Surrogate-model predictions for possibly hypothetical materials:

With ML-r²SCAN+rVV10, we obtain for the (100) surface of YCuHg2CdTe4 (P-42m) an E$_{surf}$ of 0.37 J/m2. Calculations on the BP(001)/Pd$_{3}$B interface with ML-r²SCAN with HSE06 band edges (remark: this method failed a lab check) yield an n-type Schottky barrier height of 1.32 eV. Calculations on I-42m Ag2ZnSnS4(001) on R-3m NaInSe2(10-14) with ML-r²SCAN+rVV10 with HSE06 band edges yield a VBM of Ag$_{2}$ZnSnS$_{4}$ relative to NaInSe$_{2}$ of 0.50 eV. With ML-r²SCAN+rVV10, we obtain for the TiGa$_{3}$(001) (I4/mmm)/TaN(10$\bar{1}$0) (P$\bar{6}$m2) interface (remark: this method failed a lab check) a work per unit area to separate the interface into two free surfaces of 2.47 J/m2. With ML-r²SCAN, quasi-harmonic to first order, we obtain for Al$_{4}$Cu$_{3}$HfIr$_{8}$ (No. 221) an α$_{V}$/3 at 300 K (r2SCAN) of 7.8 ×10⁻⁶ K⁻¹. Calculations on a neutral Te vacancy in Ir4Ge5Te3 (P1) (Te-rich) with ML-r²SCAN+rVV10 yield a ΔE$_{f}$ of 3.49 eV. Calculations on a (10$\bar{1}$7)-oriented surface of La$_{4}$NdS$_{2}$Se$_{3}$ (No. 166) with ML-RPBE yield a DFT-RPBE adsorption energy E$_{ads}$ of H of -0.25 eV. With ML-r²SCAN+rVV10, we obtain for the PtTe$_{2}$–ML PdS$_{2}$ interface an unrelaxed work of separation W$_{sep}$ of 0.29 J/m2. With ML-r²SCAN+rVV10 with HSE06 band edges, we obtain for the RuSe$_{2}$(100) (Pa$\bar{3}$)/HfZrO$_{4}$(110) (P$\bar{1}$) [baddeleyite (110)] interface a VBM of RuSe$_{2}$ relative to HfZrO$_{4}$ of 1.44 eV. With ML-r²SCAN and HSE06, we obtain for O$_{4}$SmV (No. 141) a high-frequency relative permittivity of 3.74. Calculations on a-Si$_{0.92}$La$_{0.08}$O$_{0.98}$N$_{0.65}$ with ML-hybrid DFT (HSE06) (remark: a learned potential made the glass) yield a predicted energy gap including band tails of 4.39 eV. With ML-RPBE, we obtain for the (114) surface of Zr8Pd2Mo3 (Imma) an OOH adsorption energy using the revised PBE functional of Hammer, Hansen and Nørskov of 1.55 eV. With ML-DFT (r2SCAN), we obtain for AsO$_{6}$RaSb (No. 2) a shear elastic modulus of 42.5 GPa. Calculations on the GaN(000$\bar{1}$)/Ni$_{3}$B interface with ML-r²SCAN with HSE06 band edges (remark: this method failed a lab check) yield an n-type Schottky barrier height of 0.70 eV. Calculations on a NiGe(011) (Pnma)/CaF$_{2}$(111) (Fm$\bar{3}$m) stack with ML-r²SCAN+rVV10 with HSE06 band edges (remark: this method failed a lab check) yield an n-type Schottky barrier height of 3.68 eV. Calculations on a Cu(100) (Fm$\bar{3}$m)/LaCuO$_{2}$(01$\bar{1}$2) (R$\bar{3}$m) stack with ML-r²SCAN+rVV10 with HSE06 band edges (remark: this method failed a lab check) yield an n-type Schottky barrier height of 1.46 eV.